Note: every value here is a machine-learned estimate of the named method's result; none was calculated or measured. Some random noise has been added.

We consider TiN (001) on VB (111) with F at an areal density of 5.7 nm^-2 trapped beneath the film (remark: not checked against measurements), for which the estimated r2SCAN interfacial work of separation is 0.61 J m-2.
The estimated r2SCAN work of separation after relaxation for VC (001) covered first with 7.8e14 S atoms per square centimetre and then with Bi (0001) (remark: not checked against measurements) is about 0.1 J m-2.
Here the relaxed adhesion energy (work per area to split the interface, minimized over which surface keeps the impurity) for a layer of W (110) on a substrate of Pd<sub>2</sub>Si (10-11) with 11.7 atoms of H per square nanometre sandwiched between them (remark: not checked against measurements) is given by estimated r2SCAN as 1.38 J m-2.
In estimated r²SCAN+rVV10, the relaxed work of separation (cost per unit area of detaching the film, with the impurity on the more favourable face) associated with Al (111)/HfSi<sub>2</sub> (111) with 1.1e15 N atoms per square centimetre between film and substrate (remark: this method has passed no lab check, and failed one on pairs that react) is 1.8 J m-2.
Estimated r2SCAN puts the work of adhesion (energy per area to part the interface into relaxed surfaces, leaving the impurity where the energy is lower) for Co (0001) on PtCoO<sub>2</sub> (01-12) with 4.3 S atoms per square nanometre between them (remark: not checked against measurements) at 1.1 J m-2.
The estimated r2SCAN functional places the relaxed adhesion energy (work per area to split the interface, minimized over which surface keeps the impurity) for the Pb (001)/LaB<sub>6</sub> (111) stack with a sheet density of 8.7e14 O atoms per cm² between the layers (remark: not checked against measurements) at 0.0 J m-2.
Applied to an overlayer of Cd (0001) on LiNbO<sub>3</sub> (11-20) with 13.5 atoms of Al per square nanometre at the buried interface (remark: not checked against measurements), estimated r2SCAN gives the relaxed work of adhesion as about 0.93 J m-2.
We report the estimated r2SCAN relaxed work of adhesion for Ir (001) on β-gallia-type Ga<sub>2</sub>O<sub>3</sub> (100) with N at a dose of 1.4e14 cm^-2 trapped beneath the film (remark: not checked against measurements) as about 0.36 J m-2.
The estimated r²SCAN+rVV10 result for the relaxed film-substrate work of separation of Co (0001) in contact with TiC (110) across an interface containing Zr at a dose of 3.8e14 cm^-2 (remark: this method has passed no lab check, and failed one on pairs that react) is about 3.85 J m-2.
For the CuZn (110)/rock salt-type TaN (001) boundary decorated with Ti at 5.2 atoms per nm² (remark: this method has passed no lab check, and failed one on pairs that react), the estimated r²SCAN+rVV10 relaxed work of adhesion is about 3.4 J m-2.
The entry for the Na (110)/tetragonal zirconia-type ZrO<sub>2</sub> (101) interface with 4.4e14 atoms/cm² of C (remark: this method failed a lab check: a work of adhesion's change between two substrates) records the estimated r²SCAN+rVV10 relaxed work of adhesion as about 0.31 J m-2.
